Estimated by a model fitted to DFT

A Re–N defect pair (Re_Hf–N_O) in m-hafnium oxide was studied in ML-estimated hybrid DFT (HSE06), where its pairing energy for N_O¹⁻ + Re_Hf²⁺ ⇌ (N_O-Re_Hf)¹⁺ (positive if bound) equals 1.31 eV. Within ML-hybrid DFT (HSE06), a Cu–Sn defect pair (Cu_i–Sn_Al) in sapphire (alumina) (remark: shallow levels aren't counted) is found to have a (0/2-) defect level below the bottom of the conduction band of 0.72 eV. Ti_i migration in 3C-silicon carbide (+3 charge state) was studied in surrogate hybrid DFT (HSE06), where its migration barrier equals 2.64 eV.